Estimates, from a fitted model

Columns: ML-estimated formation enthalpy [eV atom⁻¹]; ML-estimated thermal conductivity [W/(m K)]; ML-estimated linear thermal expansion coefficient [10⁻⁶/K]; ML-estimated characteristic Debye temperature [kelvins]; ML-estimated bulk modulus B [GPa]
In12Ce5Rb2: -0.53 3.7 19.4 175 39.9
Tl2CaSe4: -0.75 0.58 17.3 156 30.5
CrPb0.85Mn0.15O4: -1.62 1.6 14.9 257 48.9
CuAg2S2: -0.16 2.1 16.4 193 67
Zn4Ti: -0.21 26 16.8 344 100
NH4AlMo2O8 [P321, #150]: -1.71 2.2 16.9 397 43.3
Lu2Se3O12: -1.77 3.1 12.8 296 54
SnBF5: -2.72 1.3 23.4 229 17.7